A fitted model's guesses for real and hypothetical materials

When Sr2Co(PO4)2 [P21/c] is calculated with ML-DFT-HSE06, the optical polarizability is 15.4 Å³ per formula unit.

We ran ML-DFT-r2SCAN on monoclinic Cs2Sr12CdBi4PbSe10 [Cc, monoclinic] and found that its max. thickness-mode k² is 0.81 %.

When tetragonal Mn3Si2Ge4O18 [P4_2/mnm, tetragonal] is calculated with ML-r²SCAN+U, the asymptotic Curie temperature is -19 K.

We ran ML-DFT-r2SCAN on tetragonal BiPt6Co intermetallic [P4/mmm, tetragonal] and found that its total magnon bandwidth W_mag is 41 meV.

When rhombohedral BaMnF6 (barium manganese fluoride) [R-3, rhombohedral] is calculated with ML-r²SCAN+U, the centroid of the phonon DOS is 292 cm^-1.

We ran ML-DFT-r2SCAN on Au2Al2SeO3 [C2] and found that its density-of-states mass md* for holes is 1.47 m₀.

We ran ML-DFT-r2SCAN on hexagonal La2Ag3Al6 intermetallic [P-62m, hexagonal] and found that its average interband contribution to Im(ε) in the 800–2500 nm range is 35.8.

We ran ML-DFT-HSE06 on monoclinic CsRbAu2O4 (cesium rubidium gold oxide) [C2/c, monoclinic] and found that its estimated direct band gap with SOC is 3.18 eV.

When CaNi33GeO35 [Cc] is calculated with ML-r²SCAN shifted to the HSE06 gap, the RI at 589 nm (along c) is 2.38.

When Pt2CuIr [P4/mmm] is calculated with ML-DFT-r2SCAN, the stiffness matrix element C12 is 161 GPa.

We ran ML-DFT-r2SCAN on orthorhombic LaMgB3O7 [Cmme, orthorhombic] and found that its stiffness matrix element C13 is 107 GPa.

We ran ML-r²SCAN + spin-orbit coupling on RbAuO2 [Cmcm] and found that its k-linear spin-splitting coefficient of the valence band is 0.0000 eV Å.

We ran ML-DFT-r2SCAN on triclinic Sr4Sn3P9Ir2Pt6 [P-1, triclinic] and found that its F_vib including zero-point energy at 600 K is -153 meV/atom.

We ran ML-DFT-r2SCAN on monoclinic Zn2RuAl2 intermetallic [C2/m, monoclinic] and found that its bare intraband plasma frequency ħω_p is 4.08 eV.

We ran ML-DFT-PBEsol on Ba6Li6Hf3Sc6Cu8Ag3 [Cm] and found that its average volume per atom is 23.0 Å^3/atom.

We ran ML-r²SCAN+rVV10 on orthorhombic HgCdS2 (mercury cadmium sulfide) [Pmn2_1, orthorhombic] (T/K = 300) and found that its cutoff frequency for 50% of the phonon heat transport is 45.9 cm^-1.

We ran ML-r²SCAN + spin-orbit coupling on orthorhombic LaGdMo2O9 (lanthanum gadolinium molybdenum oxide) [P2_12_12, orthorhombic] and found that its coefficient α of the linear-in-k spin splitting in the conduction band is 0.0849 eV Å.

We ran ML-r²SCAN+U on ZnVP2O7 [P21/c] and found that its ΔE to next VB (same spin) is 0.000 eV.

We ran ML-DFT-r2SCAN on ScCr6SiNi5Rh27 [Cmmm] and found that its imaginary dielectric function ε2 (interband only) at 2 eV is 31.8.

When Ta2Sc3Sn [P-3m1] is calculated with ML-DFT-r2SCAN, the D_calc is 8.23 g/cm3.

When Pm-3m Ti3AlN(100) on Fd-3m MgAl2O4(110) is calculated with ML-r²SCAN+rVV10, the shortest nearest-neighbor distance across the interface is 1.91 angstrom.

When orthorhombic Hf3Mo4W2C9 (hafnium molybdenum tungsten carbide) [Pmna, orthorhombic] is calculated with ML-DFT-r2SCAN, the atomisation energy per atom is 7.40 eV/atom.

We ran ML-DFT-r2SCAN on CrFe2Pt4W [I-4m2] and found that its P(EF) is -36 %.

We ran ML-DFT-HSE06 on CsRb3Al2As2N2O15 [C2/c] and found that its estimated Eg^dir is 5.34 eV.

When orthorhombic Mn2ZnCr3F15 (manganese zinc chromium fluoride) [Cmce, orthorhombic] is calculated with ML-r²SCAN+U, the ΔE to next VB (same spin) is 0.007 eV.

We ran ML-DFT-r2SCAN on trigonal La2Sc2CoAuS9 [P-3m1, trigonal] and found that its total magnetic moment per atom is 0.000 μB/atom.

When monoclinic SrTiSi3O9 [P2_1, monoclinic] is calculated with ML-r²SCAN + spin-orbit coupling, the r2SCAN gap with SOC is 3.82 eV.

We ran ML-DFT-r2SCAN on hexagonal SrGeN2 [P6_3/m, hexagonal] and found that its atomisation energy per atom is 4.45 eV/atom.

When monoclinic Tl3Mn2Br8 (thallium manganese bromide) [C2/m, monoclinic] is calculated with ML-r²SCAN+U+rVV10, the density of states at the Fermi level with spin-orbit coupling is 0.387 per eV per atom.

We ran ML-DFT-r2SCAN on AcLaY6S12 [P21/m] and found that its estimated Eg^dir is 1.62 eV.

We ran ML-r²SCAN+U on a (001)-oriented surface of monoclinic CaFe3O(AsO4)3 [P2_1/m, monoclinic] (from the bulk band edges) and found that its electron affinity χ is 5.58 eV.

We ran ML-DFT-r2SCAN on orthorhombic Sc6Ru5Au intermetallic [Immm, orthorhombic] and found that its optical reflectivity R at 633 nm is 47.6 %.